Estimates from a network trained on simulations for materials that may not exist.

ML-r²SCAN with HSE06 band edges run on Ba1 O5 Sn2 in Immm, native Ba interstitial (remark: further charges may be stable) finished: (0/+) defect level above the top of the valence band = 2.83 eV
ML-r²SCAN+rVV10 with HSE06 band edges run on film of Pm3̄m PrCd (110) on Ia3̄d Y₃Al₅O₁₂ (110) (remark: this method failed a lab check; 4f levels left out) finished: Schottky barrier to the conduction band = 1.41 eV
ML-r²SCAN+rVV10 run on Pnma Ir₂Si (010)/P3̄m1 Ho₂O₂Se (011̄1) junction (remark: this method failed a lab check) finished: work of interfacial separation = 1.43 J m⁻²
an ML model of a learned potential run on melt-quenched amorphous Ga–Si–Sb–Te (35 at.% Ga, 39 at.% Si, 14 at.% Sb and 12 at.% Te) finished: ρ = 4.63 g/cm³
ML-r²SCAN run on Rb1 Se2 Y1 in P6₃/mmc finished: average lattice thermal conductivity κL at 300 K without isotope scattering (Boltzmann transport equation, r2SCAN) = 3.5 W m-1 K-1
ML-r²SCAN+U run on YCoSeO6 in P312 finished: bulk modulus B0 = 181 GPa
ML-r²SCAN+rVV10 run on Pm3̄m CoGa (110)/Fm3̄m Co₂FeAl (110) junction (remark: this method failed a lab check) finished: work of interfacial separation = 4.47 J m⁻²
ML-HSE run on K2 Sr8 Te9 (011̄2) surface in R3̄m, from the bulk band edges finished: VBM depth below vacuum = 4.66 eV
ML-r²SCAN+rVV10 with HSE06 band edges run on Fm-3m TaC(100) on F-43m BeTe(100), fit 2 (remark: this method failed a lab check) finished: Schottky barrier to the conduction band = 1.79 eV
ML-r²SCAN+U run on Fe2 Ni1 O6 Si1 in Pnma finished: ΔHf = -2.01 eV/atom
ML-r²SCAN+rVV10 with HSE06 band edges run on P-31m SrSb2O6(10-11) on Fm-3m BaO(100), fit 2 finished: valence band offset (film relative to the substrate) = -2.60 eV
ML-r²SCAN run on As3 Cu6 Zn2 in P6̄2m finished: plasma frequency = 3.55 eV
ML-r²SCAN run on Ti3Re23Fe3 in Cm finished: modulus of rigidity = 140 GPa
an ML model of a dielectric-dependent hybrid with spin–orbit coupling run on Ba0.5Sr0.5Hf0.5Ti0.5O3/NaTaO3 on Ca0.5Pb0.5TiO3(001) (remark: this method failed a lab check) finished: valence band offset (first layer relative to the second layer) = 0.22 eV
ML-r²SCAN run on Ca4 O9 Ta2 (011̄2) surface in P3̄c1 finished: VBM depth below vacuum = 5.22 eV
ML-r²SCAN run on H2 O3 Pd1 in P2₁2₁2₁ finished: predicted energy band gap = 1.27 eV